YCo7Sb2 in I4/mmm, tetragonal, (001) facet | ML-RPBE | ΔE_ads(CO) at the RPBE level -0.81 eV
crystalline Zr3Hf electrode on a-HfSiO4, interfacial oxygen 4.5 nm⁻² | ML-r²SCAN (remark: a learned potential made the glass; this method failed a lab check) | effective work function 3.90 eV
a-Ge–As–Se (13 at.% Ge, 18 at.% As and 69 at.% Se) | ML-r2SCAN with HSE06's shift (remark: a learned potential made the glass; this method failed a lab check) | estimated E_Tauc 1.71 eV
(Eu,Tl)Ox-inserted amorphous SiO2/HfO2 (inserted cations: 75% Eu, 25% Tl) | ML-r²SCAN (remark: a learned potential made the glass; this method failed a lab check; the HfO2 is largely crystalline) | ΔVT -0.618 V
LaFe3Bi4O12 in P42/ncm, tetragonal | ML-HSE | electronic part of the relative permittivity (εel) 6.00
Mg2RhAs2 in I41/amd, tetragonal | ML-r2SCAN+rVV10 | estimated electronic band gap 0.00 eV
Pb5GeBr12 in C2/m, monoclinic | ML-r2SCAN+rVV10 | electron effective mass 0.51 m_e
C19H10O3 in Ibam, orthorhombic | ML-HSE | estimated electronic band gap 2.66 eV
a-Ga–Te–S (23 at.% Ga, 68 at.% Te and 9 at.% S) | an ML model of a learned potential | ρ 5.25 g/cm³
Li2MoOF5 in Cm, monoclinic | ML-r2SCAN+U | shear modulus 23.7 GPa
Ti2Pd3 on top of Si(111), with N segregated at the interface | ML-r2SCAN with HSE06 band edges (remark: this method failed a lab check) | barrier height ΦBn 0.55 eV
Ni2FV2 in P4/mmm, tetragonal | ML-r²SCAN | shear modulus 71 GPa
CaGeO3 in C2/c, monoclinic, F interstitial defect (F_i) | an ML model of the study of a defect (r2SCAN, against HSE06's band edges, with one trapped carrier's self-interaction removed) (remark: further charges may be stable) | defect formation energy E_f (EF at midgap, most favorable chemical potentials) 1.39 eV
Rb2CrO4 in Pnma, orthorhombic, (001) facet | ML-r²SCAN | valence band maximum below the vacuum level 5.44 eV
Cs4BaSr3As4O12 in R3, rhombohedral | ML-r²SCAN | electron effective mass 2.22 m_e
HoCr6Ge6 in P6/mmm, (11-23) surface | ML-r²SCAN | H2O adsorption energy (r2SCAN) -0.97 eV